Estimates for ideal, clean interfaces

ML-estimated r2SCAN+rVV10 gives Fm-3m Co(110) on R-3m KBiS2(11-20) (remark: this method failed a lab check: work of separation) a W_sep of 1.58 J m⁻². ML-estimated r2SCAN+rVV10 predicts that hexagonal TaGe2(0001) on a hexagonal Os(0001) substrate has a W_sep of 4.39 J m⁻². ML-estimated r2SCAN+rVV10 predicts that the interface between Re(0001) and Si-terminated La2SiO5(010) (remark: this method failed a lab check: a work of adhesion's change between two substrates) has a W_sep of 1.08 J m⁻². ML-estimated r2SCAN+rVV10 gives cubic Ag(111) on a trigonal IrGe4(10-10) substrate a W_sep of 1.66 J m⁻². ML-estimated r2SCAN+rVV10 predicts that tetragonal W5Si3(110) on a SiO2(110) (I-42d) substrate (remark: this method failed a lab check: work of separation) has a W_sep of 2.06 J m⁻². ML-estimated r2SCAN+rVV10 predicts that tetragonal NbAs(001) on a hexagonal PtSb(10-11) substrate has a W_sep of 3.67 J m⁻². ML-estimated r2SCAN+rVV10 gives C2/m Pt3Si(110) on P6/mmm YGa2(0001) a W_sep of 3.87 J m⁻². ML-estimated r2SCAN+rVV10 gives Fm-3m Co2FeAl(100) on P6/mmm NbB2(0001) a W_sep of 5.69 J m⁻².